Crystal, Symmetry, Functional, Static refractive index n(0)
K3CuH4, Pmn2_1, ML-r2SCAN shifted to the HSE06 gap, 1.77
YNiBi, F-43m, ML-r2SCAN shifted to the HSE06 gap with spin–orbit coupling, 4.32
Ba3Ni2OsO6, C2/m, ML-r2SCAN+U shifted to the HSE06 gap, 2.41
FrNa3Br6, Amm2, ML-r2SCAN+rVV10 shifted to the HSE06 gap, 1.84